Estimated by a model fitted to DFT

The Ta_Ga-V_Ga complex in zinc-blende GaAs (F-43m, no. 216) was studied in ML-estimated HSE06, where its binding energy of the complex (neutral defects, positive if bound) equals 2.21 eV.